ML-r²SCAN predicts that C3CaRh5 (P-3m1) has a cohesive energy of 5.9 eV per atom.

ML-r²SCAN gives Bi4In6O10S14W (R-3) a vibrational free energy F_vib at T = 50 K of 46 meV/atom.

ML-r²SCAN gives Ba2ThPoO6 (P-4) an effective e_33 along the optimum direction of 0.8 C/m².

ML-r²SCAN predicts that GaRhSn3Y3Zn (Cmmm) has an absorptive part of the interband relative permittivity at 0.5 eV of 45.